compound, theory, remark, formation energy [eV/atom]
"glassy La–Zr–O (27.7 at.% La, 10.2 at.% Zr and 62 at.% O)", ML-r2SCAN+rVV10, a learned potential made the glass, -3.71
glassy GeTeSe (atomic ratio Ge:Te:Se = 5:13:82), ML-r2SCAN+rVV10, a learned potential made the glass, 0.06
melt-quenched amorphous TaLaNi (atomic ratio Ta:La:Ni = 65:22:13), ML-DFT-r2SCAN, a learned potential made the glass, 0.17
"glassy Nb–Zr–Bi–Pb–O (14.9 at.% Nb, 6.8 at.% Zr, 6.4 at.% Bi, 5.8 at.% Pb and 66.2 at.% O)", ML-r2SCAN+rVV10, a learned potential made the glass, -2.62
glassy GaTeS (atomic ratio Ga:Te:S = 14:6:80), ML-r2SCAN+rVV10, a learned potential made the glass, -0.14
glassy SiSbSe (atomic ratio Si:Sb:Se = 17:36:47), ML-r2SCAN+rVV10, a learned potential made the glass, -0.19
"glassy Ta–Al–Hf–O (14.9 at.% Ta, 9.1 at.% Al, 8.4 at.% Hf and 67.6 at.% O)", ML-r2SCAN+rVV10, a learned potential made the glass, -3.24
"glassy Sn–Hf–Al–Ca–O (14.6 at.% Sn, 13.2 at.% Hf, 5.2 at.% Al, 1.7 at.% Ca and 65.2 at.% O)", ML-r2SCAN+rVV10, a learned potential made the glass, -2.76
"glassy SiNTeH (atomic ratio Si:N:Te:H = 67:18:7:8, density 2.213 g/cm³)", ML-r2SCAN+rVV10, a learned potential made the glass, -0.11
amorphous Si64Al36 oxynitride with 18% N, ML-r2SCAN+rVV10, a learned potential made the glass, -2.63
"glassy Bi–Si–Hf–O (19.8 at.% Bi, 12.8 at.% Si, 4 at.% Hf and 63.4 at.% O)", ML-r2SCAN+rVV10, a learned potential made the glass, -2.25
"glassy Si–La–K–O (28.2 at.% Si, 4.3 at.% La, 3.2 at.% K and 64.3 at.% O)", ML-r2SCAN+rVV10, a learned potential made the glass, -3.06
"glassy Al–B–Si–O (19.2 at.% Al, 11.1 at.% B, 8.1 at.% Si and 61.6 at.% O)", ML-r2SCAN+rVV10, a learned potential made the glass, -2.94
amorphous Ti55Al29Nb16 oxide, ML-r2SCAN+rVV10, a learned potential made the glass, -3.20
"glassy BiCNH (atomic ratio Bi:C:N:H = 29:32:11:28, density 2.154 g/cm³)", ML-r2SCAN+rVV10, a learned potential made the glass, 0.03
glassy FeCoBC (atomic ratio Fe:Co:B:C = 44:9:44:3), ML-DFT-r2SCAN, a learned potential made the glass, 0.00
glassy AsTeS (atomic ratio As:Te:S = 34:38:28), ML-r2SCAN+rVV10, a learned potential made the glass, 0.04
"melt-quenched amorphous TiC (atomic ratio Ti:C = 81:19, density 2.412 g/cm³)", ML-r2SCAN+rVV10, a learned potential made the glass, -0.09
amorphous Zr58Y42 oxide, ML-r2SCAN+rVV10, a learned potential made the glass, -3.76
"glassy TiCO (atomic ratio Ti:C:O = 44:48:8, density 2.305 g/cm³)", ML-r2SCAN+rVV10, a learned potential made the glass, -0.75
glassy SiC2.19N1.571 (density 2.787 g/cm³), ML-r2SCAN+rVV10, a learned potential made the glass, -0.21
amorphous Si89Ca11 oxide, ML-r2SCAN+rVV10, a learned potential made the glass, -3.01
"glassy BCN (atomic ratio B:C:N = 85:9:6, density 2.463 g/cm³)", ML-r2SCAN+rVV10, a learned potential made the glass, 0.12
glassy GePTeSe (atomic ratio Ge:P:Te:Se = 36:12:7:45), ML-r2SCAN+rVV10, a learned potential made the glass, -0.08
amorphous Al59Si22La19 oxynitride with 59% N, ML-r2SCAN+rVV10, a learned potential made the glass, -2.13
melt-quenched amorphous FeNbSi (atomic ratio Fe:Nb:Si = 72:14:14), ML-DFT-r2SCAN, a learned potential made the glass, -0.01
amorphous Ta65La16Fe15Te4 oxide, ML-r2SCAN+rVV10, a learned potential made the glass, -3.01
amorphous Si41Ba35Ni24 oxynitride with 21% N, ML-r2SCAN+rVV10, a learned potential made the glass, -2.50
"glassy Si–K–P–B–O (20.4 at.% Si, 15.5 at.% K, 3.3 at.% P, 1.6 at.% B and 59.2 at.% O)", ML-r2SCAN+rVV10, a learned potential made the glass, -2.73
"glassy MoSiH (atomic ratio Mo:Si:H = 70:15:15, density 2.616 g/cm³)", ML-r2SCAN+rVV10, a learned potential made the glass, 0.24
melt-quenched amorphous FeSnB (atomic ratio Fe:Sn:B = 71:17:12), ML-DFT-r2SCAN, a learned potential made the glass, 0.16
"glassy Hf–Ti–Y–O (24.9 at.% Hf, 6.7 at.% Ti, 2 at.% Y and 66.3 at.% O)", ML-r2SCAN+rVV10, a learned potential made the glass, -3.67